orthorhombic La₃ScO₆ (Cmc2₁, orthorhombic), lanthanum vacancy (V_La), growth conditions giving the lowest defect formation energy by ML-r2SCAN with HSE06 band edges (remark: further charges may be stable) => energy of defect formation with the Fermi level at the gap centre 1.6 eV
GaAs with an a-InYO₃ overlayer by ML-r2SCAN with hybrid band edges (remark: a learned potential made the glass; this method failed a lab check) => electron barrier from GaAs into InYO₃ -0.1 eV